A machine-learned model estimated all of the following values to approximate the stated functional; they are not calculations or measurements. Some random noise has been added.

Note on the O-Fe pair (O_i–Fe_Ge) in germanium: binding energy for neutral pair from neutral constituents (energy cost of separating the pair) with ML-estimated HSE06 is about 0.5 eV.
Within the ML-estimated HSE06 approximation, the vacancy-dopant cluster binding energy (amount by which the neutral cluster lies below all its isolated neutral parts) for a vacancy with two S on neighbouring lattice sites in silicon takes the value about 5.58 eV.
For a C–Li defect pair ($\mathrm{C_{i}}$–$\mathrm{Li_{i}}$) in Ge (germanium), ML-estimated HSE06 gives the binding energy (positive if they attract) (between neutral defects) as 1.14 eV.
Based on ML-estimated HSE06, the binding energy (positive if they attract) (between neutral defects) for Ag_Si-Fe_i in elemental silicon-I is estimated at about 1.4 eV.
The ML-estimated HSE06 pairing energy (energy cost of separating the pair) for neutral defects for S_Si–Ag_Si in Si is 2.5 eV.
Checked the ML-estimated HSE06 complex binding energy for neutral defects (positive = bound) for the niobium-scandium pair (Nb_Si–Scᵢ) in Si (silicon) and got 1.6 eV.
